Compound & Functional & Remark & Result \\
\hline
interface of ZnSe$_{0.8125}$S$_{0.1875}$ with In$_{0.0625}$Al$_{0.4375}$Ga$_{0.5}$As on a (001) Zn$_{0.25}$Mg$_{0.75}$S substrate & ML-HSE06 + spin-orbit coupling & this method failed a lab check & barrier height for holes going from ZnS$_{0.1875}$Se$_{0.8125}$ to In$_{0.0625}$Al$_{0.4375}$Ga$_{0.5}$As -0.90 eV \\
interface of In$_{0.1875}$Al$_{0.1875}$Ga$_{0.625}$P with Al$_{0.125}$Ga$_{0.875}$As$_{0.25}$P$_{0.75}$ on a (110) AlAs$_{0.375}$P$_{0.625}$ substrate & ML-HSE06 + spin-orbit coupling & this method failed a lab check & barrier height for holes going from In$_{0.1875}$Al$_{0.1875}$Ga$_{0.625}$P to Al$_{0.125}$Ga$_{0.875}$As$_{0.25}$P$_{0.75}$ -0.19 eV \\
interface of CdSe$_{0.625}$S$_{0.375}$ with InP on a (001) InP$_{0.75}$Sb$_{0.25}$ substrate & ML-HSE06 + spin-orbit coupling & this method failed a lab check & barrier height for holes going from CdS$_{0.375}$Se$_{0.625}$ to InP -0.58 eV \\
interface of AlP$_{0.3125}$As$_{0.6875}$ with GaP$_{0.9375}$As$_{0.0625}$ on a (001) GaAs substrate & ML-HSE06 + spin-orbit coupling & this method failed a lab check & barrier height for holes going from AlAs$_{0.6875}$P$_{0.3125}$ to GaAs$_{0.0625}$P$_{0.9375}$ -0.42 eV \\
GaSb/Zn0.5Cd0.5Se0.375Te0.625 on GaSb(001) & ML-HSE06 + spin-orbit coupling & this method failed a lab check & barrier height for holes going from GaSb to Zn$_{0.5}$Cd$_{0.5}$Se$_{0.375}$Te$_{0.625}$ 0.89 eV \\
interface of In$_{0.5}$Al$_{0.5}$As$_{0.75}$Sb$_{0.25}$ with In$_{0.625}$Al$_{0.1875}$Ga$_{0.1875}$P on a (001) InAs$_{0.75}$P$_{0.25}$ substrate & ML-HSE06 + spin-orbit coupling & this method failed a lab check & barrier height for holes going from In$_{0.5}$Al$_{0.5}$As$_{0.75}$Sb$_{0.25}$ to In$_{0.625}$Al$_{0.1875}$Ga$_{0.1875}$P 0.26 eV \\
interface of In$_{0.125}$Al$_{0.6875}$Ga$_{0.1875}$N with GaN on a (0001) ZnO substrate & ML-HSE06 + spin-orbit coupling & this method failed a lab check & barrier height for holes going from In$_{0.125}$Al$_{0.6875}$Ga$_{0.1875}$N to GaN -0.33 eV \\
interface of Ga$_{0.125}$In$_{0.875}$As with Ga$_{0.0625}$In$_{0.9375}$P on a (001) GaAs$_{0.5}$Sb$_{0.5}$ substrate & ML-HSE06 + spin-orbit coupling & this method failed a lab check & barrier height for holes going from In$_{0.875}$Ga$_{0.125}$As to In$_{0.9375}$Ga$_{0.0625}$P 0.53 eV \\
interface of Al$_{0.1875}$In$_{0.8125}$P with In$_{0.125}$Al$_{0.875}$As$_{0.375}$Sb$_{0.625}$ on a (001) GaSb substrate & ML-HSE06 + spin-orbit coupling & this method failed a lab check & barrier height for holes going from In$_{0.8125}$Al$_{0.1875}$P to In$_{0.125}$Al$_{0.875}$As$_{0.375}$Sb$_{0.625}$ -0.38 eV \\
GaAs0.4375P0.5625/In0.375Al0.25Ga0.375As0.25P0.75 on GaAs(110) & ML-HSE06 + spin-orbit coupling & this method failed a lab check & barrier height for holes going from GaAs$_{0.4375}$P$_{0.5625}$ to In$_{0.375}$Al$_{0.25}$Ga$_{0.375}$As$_{0.25}$P$_{0.75}$ 0.26 eV \\
interface of In$_{0.6875}$Al$_{0.125}$Ga$_{0.1875}$P with In$_{0.1875}$Al$_{0.3125}$Ga$_{0.5}$As on a (001) InP substrate & ML-HSE06 + spin-orbit coupling & this method failed a lab check & barrier height for holes going from In$_{0.6875}$Al$_{0.125}$Ga$_{0.1875}$P to In$_{0.1875}$Al$_{0.3125}$Ga$_{0.5}$As -0.34 eV \\
interface of Al$_{0.9375}$In$_{0.0625}$N with Ga$_{0.625}$In$_{0.375}$N on a (0001) GaN substrate & ML-HSE06 + spin-orbit coupling & this method failed a lab check & barrier height for holes going from In$_{0.0625}$Al$_{0.9375}$N to In$_{0.375}$Ga$_{0.625}$N -0.92 eV \\
interface of Cd$_{0.6875}$Zn$_{0.3125}$Se with InP$_{0.9375}$As$_{0.0625}$ on a (110) CdS$_{0.75}$Te$_{0.25}$ substrate & ML-HSE06 + spin-orbit coupling & this method failed a lab check & barrier height for holes going from Zn$_{0.3125}$Cd$_{0.6875}$Se to InAs$_{0.0625}$P$_{0.9375}$ -0.48 eV \\
interface of Ge with GaP$_{0.125}$As$_{0.875}$ on a (001) GaAs substrate & ML-HSE06 + spin-orbit coupling & this method failed a lab check & barrier height for holes going from Ge to GaAs$_{0.875}$P$_{0.125}$ 0.61 eV \\
interface of In$_{0.5625}$Ga$_{0.4375}$As$_{0.3125}$P$_{0.6875}$ with ZnSe on a (001) Zn$_{0.3125}$Mg$_{0.6875}$Se substrate & ML-HSE06 + spin-orbit coupling & this method failed a lab check & barrier height for holes going from In$_{0.5625}$Ga$_{0.4375}$As$_{0.3125}$P$_{0.6875}$ to ZnSe 0.54 eV \\
AlAs0.375P0.625/In0.9375Ga0.0625P on Al0.9375Ga0.0625As(001) & ML-HSE06 + spin-orbit coupling & this method failed a lab check & barrier height for holes going from AlAs$_{0.375}$P$_{0.625}$ to In$_{0.9375}$Ga$_{0.0625}$P -0.39 eV \\
CdTe/MgSe0.0625Te0.9375 on CdTe(001) & ML-HSE06 + spin-orbit coupling & this method failed a lab check & barrier height for holes going from CdTe to MgSe$_{0.0625}$Te$_{0.9375}$ 0.65 eV \\
interface of In$_{0.125}$Al$_{0.8125}$Ga$_{0.0625}$N with Ga$_{0.75}$In$_{0.25}$N on a (0001) GaN substrate & ML-HSE06 + spin-orbit coupling & this method failed a lab check & barrier height for holes going from In$_{0.125}$Al$_{0.8125}$Ga$_{0.0625}$N to In$_{0.25}$Ga$_{0.75}$N -0.67 eV \\
interface of Cd$_{0.625}$Zn$_{0.375}$Se with Ge on a (001) GaSb substrate & ML-HSE06 + spin-orbit coupling & this method failed a lab check & barrier height for holes going from Zn$_{0.375}$Cd$_{0.625}$Se to Ge -1.43 eV \\
interface of Al$_{0.5625}$In$_{0.4375}$As with Ga$_{0.1875}$In$_{0.8125}$P on a (001) GaP$_{0.5}$Sb$_{0.5}$ substrate & ML-HSE06 + spin-orbit coupling & this method failed a lab check & barrier height for holes going from In$_{0.4375}$Al$_{0.5625}$As to In$_{0.8125}$Ga$_{0.1875}$P 0.20 eV \\
interface of In$_{0.6875}$Al$_{0.3125}$As$_{0.5625}$P$_{0.4375}$ with Ga$_{0.1875}$In$_{0.8125}$P on a (001) GaAs$_{0.875}$P$_{0.125}$ substrate & ML-HSE06 + spin-orbit coupling & this method failed a lab check & barrier height for holes going from In$_{0.6875}$Al$_{0.3125}$As$_{0.5625}$P$_{0.4375}$ to In$_{0.8125}$Ga$_{0.1875}$P 0.20 eV \\
interface of InP with In$_{0.5}$Al$_{0.4375}$Ga$_{0.0625}$P on a (001) In$_{0.5}$Al$_{0.5}$As substrate & ML-HSE06 + spin-orbit coupling & this method failed a lab check & barrier height for holes going from InP to In$_{0.5}$Al$_{0.4375}$Ga$_{0.0625}$P 0.08 eV \\
interface of GaP$_{0.3125}$As$_{0.6875}$ with In$_{0.1875}$Al$_{0.375}$Ga$_{0.4375}$As$_{0.75}$Sb$_{0.25}$ on a (001) GaAs substrate & ML-HSE06 + spin-orbit coupling & this method failed a lab check & barrier height for holes going from GaAs$_{0.6875}$P$_{0.3125}$ to In$_{0.1875}$Al$_{0.375}$Ga$_{0.4375}$As$_{0.75}$Sb$_{0.25}$ -0.37 eV \\
interface of AlAs with AlP$_{0.9375}$As$_{0.0625}$ on a (001) GaAs$_{0.1875}$P$_{0.8125}$ substrate & ML-HSE06 + spin-orbit coupling & this method failed a lab check & barrier height for holes going from AlAs to AlAs$_{0.0625}$P$_{0.9375}$ 0.66 eV \\
interface of In$_{0.125}$Al$_{0.3125}$Ga$_{0.5625}$N with Ga$_{0.25}$Al$_{0.75}$N on a (0001) In$_{0.0625}$Al$_{0.9375}$N substrate & ML-HSE06 + spin-orbit coupling & this method failed a lab check & barrier height for holes going from In$_{0.125}$Al$_{0.3125}$Ga$_{0.5625}$N to Al$_{0.75}$Ga$_{0.25}$N 0.59 eV \\
interface of In$_{0.75}$Ga$_{0.25}$As$_{0.625}$Sb$_{0.375}$ with Al$_{0.4375}$In$_{0.5625}$As on a (001) GaSb substrate & ML-HSE06 + spin-orbit coupling & this method failed a lab check & barrier height for holes going from In$_{0.75}$Ga$_{0.25}$As$_{0.625}$Sb$_{0.375}$ to In$_{0.5625}$Al$_{0.4375}$As 0.41 eV \\
interface of GaAs with ZnS on a (110) GaAs substrate & ML-HSE06 + spin-orbit coupling & this method failed a lab check & barrier height for holes going from GaAs to ZnS 1.42 eV \\
interface of GaP$_{0.75}$As$_{0.25}$ with AlAs on a (001) GaAs substrate & ML-HSE06 + spin-orbit coupling & this method failed a lab check & barrier height for holes going from GaAs$_{0.25}$P$_{0.75}$ to AlAs 0.38 eV \\
interface of GaAs$_{0.0625}$P$_{0.375}$Sb$_{0.5625}$ with InP on a (001) InP substrate & ML-HSE06 + spin-orbit coupling & this method failed a lab check & barrier height for holes going from GaAs$_{0.0625}$P$_{0.375}$Sb$_{0.5625}$ to InP 0.78 eV \\
interface of Al$_{0.9375}$In$_{0.0625}$As with Al$_{0.0625}$Ga$_{0.9375}$P$_{0.625}$Sb$_{0.375}$ on a (001) Al$_{0.5625}$Ga$_{0.4375}$As substrate & ML-HSE06 + spin-orbit coupling & this method failed a lab check & barrier height for holes going from In$_{0.0625}$Al$_{0.9375}$As to Al$_{0.0625}$Ga$_{0.9375}$P$_{0.625}$Sb$_{0.375}$ -0.77 eV \\
GaAs/In0.5625Ga0.4375As0.875Sb0.125 on GaSb(001) & ML-HSE06 + spin-orbit coupling & this method failed a lab check & barrier height for holes going from GaAs to In$_{0.5625}$Ga$_{0.4375}$As$_{0.875}$Sb$_{0.125}$ 0.11 eV \\
interface of Ga$_{0.5}$In$_{0.5}$As with Ga$_{0.1875}$In$_{0.8125}$P on a (001) GaAs substrate & ML-HSE06 + spin-orbit coupling & this method failed a lab check & barrier height for holes going from In$_{0.5}$Ga$_{0.5}$As to In$_{0.8125}$Ga$_{0.1875}$P 0.53 eV \\